Estimates for ideal, clean interfaces

crystal; functional; remark; result
orthorhombic Ca3GeO(110) covered by body-centered cubic Mo(110); ML-estimated r2SCAN+rVV10; this method failed a lab check: work of separation; separation work 2.1 J/m²
monoclinic Nb2O5(100) covered by rhombohedral Zr3O(0001); ML-estimated r2SCAN+rVV10; this method failed a lab check: work of separation; separation work 4.91 J/m²
cubic Fe(110) covered by monoclinic Cu6Sn5(100); ML-estimated r2SCAN+rVV10; -; separation work 2.81 J/m²
cubic Ag2O(100) covered by tetragonal Ba3In2O6(001); ML-estimated r2SCAN+rVV10; -; separation work 1.23 J/m²
L12 NbRh3(111) covered by tetragonal Pt3Ge(101); ML-estimated r2SCAN+rVV10; -; separation work 4.47 J/m²
tetragonal AlInAs2(100) [zincblende (110)] covered by cubic RhSi(110); ML-estimated r2SCAN+rVV10; this method failed a lab check: work of separation; separation work 1.43 J/m²
rhombohedral PdCoO2(0001) covered by cubic Laves phase YPt2(111); ML-estimated r2SCAN+rVV10; -; separation work 5.09 J/m²
tetragonal Pd4Se(110) covered by AlB2-type ThNi2(10-11); ML-estimated r2SCAN+rVV10; -; separation work 3.85 J/m²
bct In(110) covered by hexagonal Mg(10-10); ML-estimated r2SCAN+rVV10; -; separation work 1.17 J/m²
monoclinic HfS3(001) covered by rhombohedral BaSiF6(11-20); ML-estimated r2SCAN+rVV10; -; separation work 0.22 J/m²
P-3m1 Ag2F(01-11) on Fdd2 Y3Ge5(001); ML-estimated r2SCAN+rVV10; -; separation work 1.71 J/m²
rhombohedral KLaTe2(0001) covered by trigonal CaMg2Sb2(0001); ML-estimated r2SCAN+rVV10; -; separation work 0.48 J/m²
Ti-ended 211 MAX-structured Ti2SC(0001)–CoAl(110) interface; ML-estimated r2SCAN+rVV10; this method has passed no lab check, and failed one on pairs that react; ideal work of separation (W_sep) 4.56 J/m²
tetragonal BiOBr(001) covered by perovskite Ti3AlN(100); ML-estimated r2SCAN+rVV10; this method failed a lab check: work of separation; separation work 0.72 J/m²
P63/m Ti3Se4(10-10) on Fd-3m SrPd2(111); ML-estimated r2SCAN+rVV10; -; separation work 1.72 J/m²
rock salt-structured KBr(110)–Na(110) interface; ML-estimated r2SCAN+rVV10; this method failed a lab check: a work of adhesion's change between two substrates; ideal work of separation (W_sep) 0.22 J/m²
cubic PbTiO3(110) covered by hexagonal YSi2(10-11); ML-estimated r2SCAN+rVV10; this method failed a lab check: work of separation; separation work 1.72 J/m²
cubic CsCl(110) covered by cubic BaO(100); ML-estimated r2SCAN+rVV10; -; separation work 0.41 J/m²
P6/mmm YSi2(11-20) on Cmcm LaRh(001); ML-estimated r2SCAN+rVV10; -; separation work 2.34 J/m²
rutile-type IrO2(110) covered by A15 Cr3Si(100); ML-estimated r2SCAN+rVV10; -; separation work 4.16 J/m²
I4/mcm Pt3Ge(101) on Fm-3m CaS(100); ML-estimated r2SCAN+rVV10; this method failed a lab check: work of separation; separation work 1.14 J/m²
Ga2O3(010) (β-gallia type)–Nb(110) interface; ML-estimated r2SCAN+rVV10; this method failed a lab check: a work of adhesion's change between two substrates; ideal work of separation (W_sep) 3.37 J/m²
Fm-3m Ca(111) on Fm-3m LaMg3(111); ML-estimated r2SCAN+rVV10; -; separation work 1.29 J/m²
tetragonal Ba2ZnN2(101) covered by TiSi2(001) [Fddd]; ML-estimated r2SCAN+rVV10; this method failed a lab check: work of separation; separation work 0.66 J/m²
Fd-3m LaRh2(110) on Fm-3m HfN(100); ML-estimated r2SCAN+rVV10; -; separation work 3.09 J/m²
Cd(0001) on Mo2C(111) (ζ-Fe2N structure); ML-estimated r2SCAN+rVV10; this method has passed no lab check, and failed one on pairs that react; ideal work of separation (W_sep) 2.21 J/m²
cubic InAs(100) covered by tetragonal Sn(100); ML-estimated r2SCAN+rVV10; this method failed a lab check: work of separation; separation work 0.86 J/m²
I4/mmm Tb2O2Te(102) on P-3m1 CaZn2P2(10-11); ML-estimated r2SCAN+rVV10; -; separation work 0.91 J/m²
Pnma ZrPtGe(001) on P6222 TaGe2(10-10); ML-estimated r2SCAN+rVV10; -; separation work 2.93 J/m²
inverse perovskite Ti3InN(100) covered by orthorhombic Cu3Sn(001); ML-estimated r2SCAN+rVV10; -; separation work 2.53 J/m²
cubic LiBr(100) covered by NaCl-type TmN(100); ML-estimated r2SCAN+rVV10; -; separation work 0.43 J/m²
rhombohedral HgIn(01-12) covered by body-centered cubic K(111); ML-estimated r2SCAN+rVV10; -; separation work 0.94 J/m²